{"formula": "Ga₃STe₄Y₈", "sg": "R3̄m, No. 166", "case": "neutral Va_S, S-rich conditions", "xc": "ML-r²SCAN+rVV10", "energy of formation [eV]": 5.29}
{"formula": "Si₀.₅₈Ta₀.₄₂O₁.₁₀₅N₀.₇₃₇ glass", "xc": "an ML model of a learned potential", "density (d) [g/cm³]": 4.99}
{"formula": "MnN", "sg": "C2/m, No. 12", "xc": "ML-r2SCAN", "formation enthalpy [eV/atom]": -0.46}
{"formula": "Bi₂Ga₂Ir₂Mn", "sg": "Pmm2, No. 25", "case": "Mn_Ir–Ir_Mn double antisite, charge: 0", "xc": "ML-r2SCAN", "formation energy of a close antisite pair [eV]": 0.57}